Surrogate-model predictions

{"formula": "TaN(11-20) (P-6m2)/CsCl-type HoHg(111) interface", "xc": "ML-r2SCAN+rVV10", "W_sep [J/m²]": 3.09}
{"formula": "monoclinic PrCuS2(001)/zircon-type CaCrO4(100) interface", "xc": "ML-r2SCAN+rVV10", "W_sep [J/m²]": 0.72}
{"formula": "P63/mmc Ti(0001) on I41/amd YVO4(110)", "xc": "ML-r2SCAN+rVV10", "remark": "this method failed a lab check: work of separation", "W_sep [J/m²]": 2.72}
{"formula": "rhombohedral NdAlO3(0001)/monoclinic ScNbO4(010) interface", "xc": "ML-r2SCAN+rVV10", "W_sep [J/m²]": 1.81}